Properties predicted by machine learning (not first-principles results):

ML-DFT (r2SCAN) run on amorphous Si₄₁Te₃₀S₂₉ (at.%) (remark: a learned potential made the glass) finished: low-frequency dielectric constant = 7.9
ML-DFT (r2SCAN) run on Sc-Hf-Al-O glass (cation ratio Sc:Hf:Al = 39:33:28) (remark: a learned potential made the glass) finished: low-frequency dielectric constant = 16.8